ML estimates for known or invented materials (not first-principles results):

When F on O's site in Sc2(SeO3)2(SeO4) [P21/c] is calculated with ML-r2SCAN with HSE06 band edges (remark: further charges may be stable), the E(0/+) - E_VBM is 2.65 eV.
We ran ML-r2SCAN with HSE06 band edges on chlorine at the oxygen position in Ca2TiSnSi2O10 [P-1] (remark: further charges may be stable) and found that its E(0/+) - E_VBM is 3.95 eV.
When magnesium at the aluminum position in Al2O3 [C2/m] is calculated with ML-r2SCAN with HSE06 band edges (remark: further charges may be stable), the E(0/+) - E_VBM is 0.32 eV.
We ran ML-r2SCAN with HSE06 band edges on cobalt at the cadmium position in ordered CdSe0.25S0.75 [P-43m] (remark: further charges may be stable) and found that its E(0/+) - E_VBM is 0.29 eV.
We ran ML-r2SCAN with HSE06 band edges on a bismuth-on-sulfur antisite in BiIr3S6 [P-31c] (remark: further charges may be stable) and found that its E(0/+) - E_VBM is 0.18 eV.
When iron at the zinc position in stannite CuZn2GaS4 is calculated with ML-DFT-HSE06 (remark: further charges may be stable), the E(0/+) - E_VBM is 0.29 eV.
When the hydrogen interstitial in ordered InAs0.875P0.125 [F-43m] is calculated with ML-r2SCAN+rVV10 with HSE06 band edges (remark: further charges may be stable), the E(0/+) - E_VBM is 0.51 eV.
When phosphorus at the silicon position in In2SiS5 [C2/m] is calculated with ML-r2SCAN with HSE06 band edges (remark: further charges may be stable), the E(0/+) - E_VBM is 2.19 eV.
When the lithium interstitial in SnSeTe [P3m1] is calculated with ML-DD-RSH-CAM (remark: further charges may be stable), the E(0/+) - E_VBM is 0.72 eV.
When silver at the rubidium position in Rb4As2S5 [Cc] is calculated with ML-DFT-HSE06 (remark: further charges may be stable), the E(0/+) - E_VBM is 0.40 eV.
When an indium-on-nitrogen antisite in Y4Zr3InGa2N11 [Cc] is calculated with ML-DFT-HSE06 (remark: further charges may be stable), the E(0/+) - E_VBM is 2.04 eV.
We ran ML-r2SCAN+rVV10 with HSE06 band edges on aluminum at the zinc position in ordered Mg0.5Zn0.5Se [I-42d] (remark: further charges may be stable) and found that its E(0/+) - E_VBM is 3.03 eV.
We ran ML-DFT-HSE06 on bromine at the tellurium position in ordered CdTe0.8S0.2 [Pc] (remark: further charges may be stable) and found that its E(0/+) - E_VBM is 1.48 eV.
We ran ML-DFT-HSE06 on N vacancy in K2MgH8CN3 [C2] (remark: further charges may be stable) and found that its E(0/+) - E_VBM is 2.05 eV.
We ran ML-DD-RSH-CAM on vanadium at the cadmium position in AgCd2GaS4 [I-42m] (remark: further charges may be stable) and found that its E(0/+) - E_VBM is 1.58 eV.
When a vacancy on the silicon sublattice in chalcopyrite-type BeSiP2 is calculated with ML-r2SCAN with HSE06 band edges (remark: further charges may be stable), the E(0/+) - E_VBM is 0.81 eV.
When aluminum at the magnesium position in MgPdPt2O6 [Cmmm] is calculated with ML-DD-RSH-CAM (remark: further charges may be stable), the E(0/+) - E_VBM is 2.15 eV.
When O vacancy in CaSO4 [Pnma] is calculated with ML-DD-RSH-CAM (remark: further charges may be stable), the E(0/+) - E_VBM is 3.75 eV.
We ran ML-DFT-HSE06 on Pm on Ca's site in CaIn2O4 [Fd-3m] (remark: further charges may be stable; 4f levels left out) and found that its E(0/+) - E_VBM is 3.58 eV.
When the hydrogen interstitial in Ba2YPaO6 [C2/m] is calculated with ML-DFT-HSE06 (remark: further charges may be stable), the E(0/+) - E_VBM is 3.67 eV.
When magnesium at the gallium position in ordered In0.5Ga1.5O3 [P-1] is calculated with ML-DFT-HSE06 (remark: further charges may be stable), the E(0/+) - E_VBM is 0.33 eV.
We ran ML-DFT-HSE06 on gold at the aluminum position in Al2(CN2)3 [R-3c] (remark: further charges may be stable) and found that its E(0/+) - E_VBM is 0.52 eV.
When a strontium-on-scandium antisite in Sr3Sc2O6 [I4/mmm] is calculated with ML-r2SCAN with HSE06 band edges (remark: further charges may be stable), the E(0/+) - E_VBM is 0.55 eV.
When fluorine at the oxygen position in Li2Ti6O13 [C2/m] is calculated with ML-r2SCAN with HSE06 band edges (remark: further charges may be stable), the E(0/+) - E_VBM is 3.91 eV.
We ran ML-DFT-HSE06 on a vacancy on the sulfur sublattice in Na2S2 [P63/mmc] (remark: further charges may be stable) and found that its E(0/+) - E_VBM is 0.22 eV.
When Cl vacancy in ReCl3 [P21/m] is calculated with ML-r2SCAN+rVV10 with HSE06 band edges (remark: further charges may be stable), the E(0/+) - E_VBM is 0.57 eV.
When selenium at the arsenic position in AgSnO(AsO4) [C2/c] is calculated with ML-DFT-HSE06 (remark: further charges may be stable), the E(0/+) - E_VBM is 1.92 eV.
When a scandium interstitial in Lu3ScO6 [Ia-3] is calculated with ML-DFT-HSE06 (remark: further charges may be stable), the E(0/+) - E_VBM is 4.88 eV.
When bismuth at the sulfur position in ordered MgSe0.2S0.8 [I4/mmm] is calculated with ML-DFT-HSE06 (remark: further charges may be stable), the E(0/+) - E_VBM is 1.30 eV.
We ran ML-DD-RSH-CAM on dysprosium at the lithium position in K2LiAlH6 [R-3m] (remark: further charges may be stable; 4f levels left out) and found that its E(0/+) - E_VBM is 3.89 eV.
We ran ML-r2SCAN+rVV10 with HSE06 band edges on yttrium at the calcium position in BaCa5Te6 [C2/m] (remark: further charges may be stable) and found that its E(0/+) - E_VBM is 2.23 eV.
We ran ML-r2SCAN with HSE06 band edges on a tungsten interstitial in La2WO6 [Pmn21] (remark: further charges may be stable) and found that its E(0/+) - E_VBM is 3.83 eV.